| crystal | symmetry | case | theory | remark | result |
|---|---|---|---|---|---|
| Sr3CuAg2 | Cmcm | (110) surface | ML-r2SCAN+rVV10 | - | workfunction 2.60 eV |
| In0.49S0.3La0.21 glass | - | - | ML-r2SCAN with HSE06's shift | a learned potential made the glass; this method failed a lab check | predicted Eg (Tauc) 1.39 eV |
| K0.5Na0.5TaO3/PbSnO3 on KTaO3(001) | - | - | an ML model of a dielectric-dependent hybrid+SOC | this method failed a lab check | valence band lineup (first layer measured from the second layer) -0.60 eV |
| hexagonal Mn2InN | P63/mmc | - | ML-GGA-PBEsol | - | predicted band-gap energy 0.00 eV |
| In13Sb7IrPd7 | Cmce | - | ML-r2SCAN meta-GGA | - | bulk modulus 85 GPa |
| a-HfO2 with a Pb3Mo metal gate | - | - | ML-r2SCAN meta-GGA | a learned potential made the glass | rigid work of separation 0.31 J m⁻² |
| triclinic C14H12F2N6O2S | P-1 | - | ML-r2SCAN+rVV10 | - | mh* 11.1 m₀ |
| trigonal YZrOs4 | P-3m1 | - | ML-r2SCAN meta-GGA | - | heat of formation -0.34 eV/atom |